Learned estimates of DFT results for materials that may not exist (not simulated directly)

| compound | symmetry | case | method | remark | result |
|---|---|---|---|---|---|
| Fe3O3(OH)3·H2O | P2_1 | - | ML-r2SCAN+U | - | electron effective mass m* 11.9 mₑ |
| HfPt3 on diamond (110) | - | - | ML-r2SCAN with HSE06 band edges | this method failed a lab check | Schottky barrier Φ_n 4.20 eV |
| ZnIr2Se4 | Fd-3m | - | ML-r²SCAN | - | E_form -0.50 eV/atom |
| Li5GaS4 | P-42m | - | ML-r²SCAN | - | estimated E_gap 3.28 eV |
| amorphous Hf65Mg19Y16 oxynitride with 67% N | - | - | ML-r2SCAN+rVV10 | a learned potential made the glass | formation energy relative to the pure elements -2.27 eV/atom |
| ScInBi2Te6 | Pnnm | - | ML-r2SCAN and r2SCAN+rVV10 | - | low-frequency dielectric constant 32.5 |
| TbAlTl | P-62m | - | ML-r²SCAN | - | intrinsic resistivity at 300 K 43.2 μΩ cm |
| Ca4Ni2RuC5 | C2 | (001) surface | ML-r²SCAN | - | surface energy γ 0.96 J/m^2 |
| Li2VHS2 | R-3m | - | ML-r2SCAN, with HSE06's ε∞ | - | low-frequency dielectric constant 15.8 |
| a-Ge0.27As0.13Te0.29Se0.31 | - | - | ML-r2SCAN+D3 | a learned potential made the glass | energy of formation (E_form) -0.02 eV/atom |
| Mn3SiSe5 | C222 | - | ML-r2SCAN+rVV10 | - | hole mass 1.65 mₑ |
| Sr2LaNi9 | R-3m | neutral vacant strontium site, Sr-rich | ML-r²SCAN | - | defect formation energy 1.25 eV |